formula & space group & theory & plasma frequency [eV] \\
\hline
Y6Co3Si12NiPt2 & I212121 & ML-DFT (r2SCAN) & 2.6 \\
Zr6RhPd & R-3 & ML-DFT (r2SCAN) & 3.3 \\